monoclinic Sr3ZnBi (C2/m) | ML-r2SCAN meta-GGA | resistivity at 300 K 110 μΩ cm
hexagonal ScNa2B6 (P6/mmm) | ML-GGA-PBEsol | resistivity at 300 K 13.6 μΩ cm
orthorhombic Sr3Pd3Zn8 (Immm) | ML-r2SCAN meta-GGA | resistivity at 300 K 30.1 μΩ cm
orthorhombic DyIn7Ga2Si7 (Cmcm) | ML-r2SCAN meta-GGA | resistivity at 300 K 48 μΩ cm
tetragonal NbRu3 (I4/mmm) | ML-PBEsol + spin-orbit coupling | resistivity at 300 K 18.8 μΩ cm
orthorhombic MnCo2B2 (Cmmm) | ML-PBEsol + spin-orbit coupling | resistivity at 300 K 20.2 μΩ cm
cubic LaGaSi (P213) | ML-r2SCAN meta-GGA | resistivity at 300 K 56 μΩ cm
tetragonal Sc5W2C7 (P4mm) | ML-r2SCAN meta-GGA | resistivity at 300 K 49 μΩ cm